Estimates for ideal, clean interfaces

We ran surrogate r2SCAN+rVV10 on P63/mmc Mg(10-10) on Pm-3m Ca3SnO(110) (remark: this method failed a lab check: work of separation) and found that its work of separation is 0.81 J/m².
We ran surrogate r2SCAN+rVV10 on Pm-3m ZrRu(110) on P63/m LaBr3(10-10) (remark: this method failed a lab check: work of separation) and found that its work of separation is 0.72 J/m².